Zr4InGeC2 [P-6m2] was studied in ML-r2SCAN, where its plasma frequency equals 3.87 eV. PtCoFe₆ [P1, No. 1] was studied in ML-r2SCAN, where its plasma frequency equals 5.47 eV. Within ML-r2SCAN, Ce3Ca3Au4 [Amm2] is found to have a plasma frequency of 2.06 eV. Within ML-r2SCAN, PtIr₇Ag₁₆Ga₈ [P1, No. 1] is found to have a plasma frequency of 3.56 eV. Ir₃Ag₂La₂ [Cc, No. 9] was studied in ML-r2SCAN, where its plasma frequency equals 2.21 eV. Ta₂Ti₂N₃ [P4mm, No. 99] was studied in ML-r2SCAN, where its plasma frequency equals 5.26 eV. As₄IrSe₃ [Cmmm, No. 65] was studied in ML-r2SCAN, where its plasma frequency equals 4.36 eV. Within ML-r2SCAN, Pd5Pt2Au5 [C2/m] is found to have a plasma frequency of 4.83 eV. Within ML-r2SCAN, Al₃Zn₂Fe [P4/mmm, No. 123] is found to have a plasma frequency of 5.02 eV. Within ML-r2SCAN, PdNi₂Y [P4/mmm, No. 123] is found to have a plasma frequency of 4.02 eV. Within ML-r2SCAN, Zn₅Mn₄Ti₆Zr₆Hf₄ [P4/mmm, No. 123] is found to have a plasma frequency of 2.21 eV. SnFe₄Zr [F4̄3m, No. 216] was studied in ML-r2SCAN, where its plasma frequency equals 2.20 eV. Ga₂La₂As [Cmcm, No. 63] was studied in ML-r2SCAN, where its plasma frequency equals 2.54 eV. CoHfSc [Pnma, No. 62] was studied in ML-r2SCAN, where its plasma frequency equals 2.29 eV. Ga₇Ni₂Y₃ [Cmmm, No. 65] was studied in ML-r2SCAN, where its plasma frequency equals 4.34 eV. Within ML-r2SCAN, Au₂ScSr [P4/mmm, No. 123] is found to have a plasma frequency of 5.02 eV.